Within ML-DFT-r2SCAN, trigonal In4Pt3Ba(0001) (space group P312, #149) is found to have a surface energy of 0.8 J/m2.
InxAl1−xAs (x = 0.5625)/In0.4375Ga0.5625As0.75Sb0.25, coherently strained to (110)-oriented In0.045Ga0.955As was studied in ML-HSE06 with spin–orbit coupling (remark: this method failed a lab check), where its hole barrier from the first layer into the second equals -0.6 eV.
Ca migration by the vacancy mechanism in CaSiO3 (space group P21/c) (charge: 2, path: the easiest) was studied in ML-r2SCAN on a learned potential's paths, where its migration barrier equals 1.4 eV.
double-layer Zr5P2S4 was studied in ML-r2SCAN+rVV10 (remark: this method failed a lab check), where its work of separation equals 0.37 J/m².
Within ML-r2SCAN, with HSE06's ε∞, orthorhombic Zn4V2Se3O3 (space group Pca2_1, #29) is found to have a static permittivity of 11.
Within ML-r2SCAN+rVV10, triclinic C15H18Mo2O5 (space group P-1, #2) is found to have a hole mass of 20 m_e.
Within ML-DD-r2SCANH with spin-orbit coupling, triclinic ThP2O7 (space group P1, #1) is found to have a predicted band gap of 9.6 eV.
tetragonal HgLiPSe4 (space group I-4, #82) (at 300 K) was studied in ML-DFT-r2SCAN, where its isotopically pure lattice thermal conductivity equals 0.8 W/(m K).